# Values estimated by a neural network for materials that may not exist (not simulated directly)

| Compound | Symmetry | Theory | Remark | Estimated energy band gap [eV] |
|---|---|---|---|---|
| NaY5S8 | I-4 | ML-HSE06 | - | 2.90 |
| Be2GaSi2N5 | Cmc21 | ML-HSEsol | - | 5.62 |
| Cu2Pd3O8 | Pmn21 | ML-HSE06 | - | 1.79 |
| eriochalcite (CuCl2·2H2O) | - | ML-HSE06 | - | 3.62 |
| triclinic ordered Sb2Se0.75S2.25 | P-1 | ML-HSE06 | - | 1.67 |
| orthorhombic Rh2SnC2 | Cmc2_1 | ML-HSE06 | - | 0.00 |
| hexagonal CdMg2TeSe2 | P6_122 | ML-HSE06 | - | 2.14 |
| CdIn2S4 | I-4 | ML-G0W0 with spin-orbit coupling | - | 2.83 |
| cubic Li6O(AsO4)Cl | F-43m | ML-HSE06 | - | 5.98 |
| cubic GeCu7 | I2_13 | ML-DD-RSH-CAM with spin-orbit coupling | - | 0.72 |
| Cs5SbO5 | C2/m | ML-HSE06 | - | 2.63 |
| orthorhombic ZrMn2AgAuS5 | Pmn2_1 | ML-HSE06+D3 | - | 1.82 |
| monoclinic CaWN3 | C2/m | ML-G0W0 with spin-orbit coupling | - | 1.96 |
| rhombohedral BaLa2Te4 | R3m | ML-HSE06 | - | 1.67 |
| tetragonal Ti2Ir2BSb | I-42d | ML-HSE06 | - | 0.97 |
| MnGeS3 | C2/m | ML-HSE06 | - | 2.06 |
| orthorhombic Rb4Ag2BiAs | Amm2 | ML-HSE06 | - | 1.62 |
| monoclinic AuMoO3 | C2/m | ML-HSE06 | - | 0.48 |
| trigonal SrAg2FeSi2 | P-3m1 | ML-HSE06 | - | 0.00 |
| monoclinic LuMnF7 | P2_1/m | ML-HSE06 | - | 4.59 |
| hexagonal Cs3Al2H9 | P6_3/mmc | ML-HSE06 | - | 4.23 |
| monoclinic Sm2CuSnTe8 | P2/m | ML-HSE06 | 4f levels left out | 0.00 |
| hexagonal Cs2O2 (cesium peroxide) | P6_3/mmc | ML-HSE06 | - | 3.24 |
| Mg4VS5 | I4/m | ML-HSE06 | - | 3.17 |
| cubic ordered Mg0.75Hg0.25Se | P-43m | ML-G0W0 with spin-orbit coupling | - | 2.77 |
| monoclinic Ir(WO4)2 | C2/m | ML-HSE06 | - | 0.40 |
| monoclinic Ti10ScV17S48 | C2/m | ML-HSE06 | - | 0.54 |
| tetragonal Zr4Al2Zn4Fe7Sn2 | I-4m2 | ML-HSE06 | - | 0.00 |
| Be36NiTe35Se | P-1 | an ML model of an optimally tuned hybrid with spin-orbit coupling | - | 1.83 |
| hexagonal KAgSn2Te3 | P6_3mc | ML-HSEsol | - | 0.97 |
| Eu2SiO4 | Pnma | ML-HSEsol | - | 2.06 |
| NpOBr3 | C2/m | ML-HSE06 | - | 1.75 |